Neural-network predictions for possibly hypothetical materials (not calculations)

[ML-r2SCAN shifted to the HSE06 gap] Ba2LaPuO6 (P21/c): long-wavelength refractive index = 2.0
[ML-r2SCAN shifted to the HSE06 gap] Cs2GaH6Li (P-3m1): long-wavelength refractive index = 1.8
[ML-r2SCAN+rVV10 shifted to the HSE06 gap] KPSSe2 (Immm): long-wavelength refractive index = 2.3
[ML-r2SCAN+U shifted to the HSE06 gap] Br6MgTlV (C2): long-wavelength refractive index = 2.0